Approximate values from a learned model.

| Crystal | Symmetry | Functional | Estimated Eg [eV] |
|---|---|---|---|
| triclinic BPSeO₂ | P1̄ | ML-DFT-HSE06 | 2.88 |
| Zr2SnGeBi2Sb2S12 | R3m | ML-DFT-HSE06 | 1.15 |
| tetragonal TiRh₄Zn₂Cu | P4/mmm | ML-DFT-HSE06 | 0.00 |
| orthorhombic NaSr₁₅BeAs₁₂P | Immm | ML-DFT-HSE06 | 1.05 |